# Properties predicted by machine learning (not calculations)

Compound; Symmetry; Functional; Remark; Result
nickel ruthenium aluminum telluride Ni₅RuAl₃Te; C2/m, no. 12; ML-r²SCAN; -; predicted band gap 0.00 eV
P63/mmc MoSe2(0001) on R3m InGaZnO4(11-20); -; ML-r²SCAN+rVV10 with HSE06 band edges; -; valence offset (film less substrate) 1.29 eV
interface between a-P₂Si₂O₉ and 4H-SiC; -; ML-r²SCAN with hybrid band edges; "a learned potential made the glass; this method failed a lab check"; electron barrier 4.16 eV
Cu2 La1 O2 S2 Sb1; P4mm, no. 99; ML-r²SCAN; -; hole mass 1.52 m_e
rhombohedral Bi₂GeTe₄(0001)/tetragonal Sr₄As₂O(001) heterointerface; -; ML-r²SCAN+rVV10 with HSE06 band edges; -; valence offset (film less substrate) -0.34 eV
Ba-Zn-Ga compound Ba₂ZnGa; R3m, no. 160; ML-r²SCAN+rVV10; -; plasma frequency 2.39 eV
fcc Pt(111) contact to rhombohedral KLaTe₂(0001); -; ML-r²SCAN+rVV10 with HSE06 band edges; this method failed a lab check; electron barrier 2.05 eV
Gd2Ga3Cu3O6; P-6m2; ML-r²SCAN; -; shear modulus 44.2 GPa